# Estimates from a network trained on simulations for possibly hypothetical materials (not calculations)

Calculations on LaSc₂N₃ (P1, No. 1) with ML-r²SCAN yield an ε(0) of 54.3.
With ML-r2SCAN+rVV10, we obtain for a film of Ba₃MgNb₂O₉(112̄0) on TiPtSn(100) (remark: this method failed a lab check) a separation work of 1.41 J/m^2.
Calculations on AgPd2Sn4 (Fd-3m) with ML-r²SCAN yield a predicted electronic band gap of 0.00 eV.
Calculations on Pm-3m ScPd3(100) on C2/m Al2O3(100) with ML-r2SCAN+rVV10 with HSE06 band edges (remark: this method failed a lab check) yield an n-SBH of 2.19 eV.
With ML-r²SCAN, we obtain for Ba₃Hf₂Se₇ (I4/mmm, No. 139) an optical permittivity ε_opt of 7.86.
Calculations on Ca4LaAlS6 (P1) with ML-r²SCAN yield an enthalpy of formation of -2.18 eV atom⁻¹.
With ML-HSE06 with spin–orbit coupling, we obtain for In0.9375Ga0.0625As/Al0.25Ga0.75As0.1875P0.5625Sb0.25 on GaAs(001) (remark: this method failed a lab check) an Ev(In₀.₉₃₇₅Ga₀.₀₆₂₅As) - Ev(Al₀.₂₅Ga₀.₇₅As₀.₁₈₇₅P₀.₅₆₂₅Sb₀.₂₅) of 0.33 eV.
With ML-r²SCAN, we obtain for ZnNi₅Te₈ (Cm, No. 8) a predicted electronic band gap of 0.00 eV.